Surrogate-model predictions for real and hypothetical materials

| Crystal | Method | Remark | EWF [eV] |
|---|---|---|---|
| largely disordered CaTa on top of amorphous Al₂O₃, with 4.5 O/nm² at the interface | ML-r²SCAN | a learned potential made the glass; this method failed a lab check | 3.13 |